Machine-learning estimates, not calculations

[ML-r2SCAN+rVV10] film of hexagonal Ta₄AlC₃(0001) on tetragonal dinickel boride (110): work of separation W_sep = 5.03 J m⁻²
[ML-r2SCAN+rVV10] film of sodalite-type tetracalcium trialuminate (100) on cubic barium oxide (100): work of separation W_sep = 1.26 J m⁻²
[ML-r2SCAN+rVV10] film of hexagonal scandium diboride (112̄0) on monoclinic Gd₃BiO₃(001) (remark: this method failed a lab check: work of separation): work of separation W_sep = 1.57 J m⁻²
[ML-r2SCAN+rVV10] film of antifluorite diiridium phosphide (110) on stannite-type silver zinc tin sulfide (001) (remark: this method failed a lab check: work of separation): work of separation W_sep = 1.6 J m⁻²
[ML-r2SCAN+rVV10] shcherbinaite-type vanadium pentoxide (001)–niobium(110) interface (remark: this method failed a lab check: a work of adhesion's change between two substrates): work of separation W_sep = 3.31 J m⁻²
[ML-r2SCAN+rVV10] film of tetragonal germanium dioxide (100) on cubic potassium chloride (100): work of separation W_sep = 0.35 J m⁻²
[ML-r2SCAN+rVV10] film of tetragonal copper dialuminide (101) on tetragonal Hf₅Te₄(110): work of separation W_sep = 1.25 J m⁻²
[ML-r2SCAN+rVV10] Mo(110) on TiSi2(001) (C54 structure) (remark: this method has passed no lab check, and failed one on pairs that react): work of separation W_sep = 4.49 J m⁻²